Compound & Symmetry & Functional & Result \\
\hline
trigonal CsCoCuF$_6$ & P312, no. 149 & ML-r2SCAN meta-GGA & hole mass 44 m_e \\
monoclinic LiSb$_3$O$_8$ & P2$_1$/c, no. 14 & ML-r2SCAN, averaged at 300 K, over all directions & mean hole mass 3.9 mₑ \\
Ba2PuF8 & C2/m & ML-r2SCAN+U & hole mass 28.1 m_e \\
Sr4In2O7 & Cmcm & ML-r2SCAN+rVV10 & hole mass 1.34 m_e \\
triclinic NaScSe$_2$Br$_2$F$_{18}$ & P$\bar{1}$, no. 2 & ML-r2SCAN+rVV10 & hole mass 19.7 m_e \\
monoclinic CaCr$_2$(P$_2$O$_7$)$_2$ & P2$_1$/c, no. 14 & ML-r2SCAN+U & hole mass 10.0 m_e \\
orthorhombic Tl(TeO$_3$)At & Pnma, no. 62 & ML-r2SCAN meta-GGA & hole mass 1.63 m_e \\
monoclinic Ra$_2$Sr$_4$Y$_9$N$_9$F$_{12}$ & P2$_1$/c, no. 14 & ML-r2SCAN, averaged at 300 K, over all directions & mean hole mass 1.92 mₑ \\
Tl2ZnGe2S6 & Cc & ML-r2SCAN meta-GGA & hole mass 1.49 m_e \\
Bi3WO6(BO3) & Pca21 & ML-r2SCAN meta-GGA & hole mass 2.96 m_e \\
monoclinic CrW$_2$S$_5$ & Cc, no. 9 & ML-r2SCAN+U & hole mass 1.25 m_e \\
monoclinic AgAuGeSe$_3$ & Cc, no. 9 & ML-r2SCAN+rVV10 & hole mass 0.83 m_e \\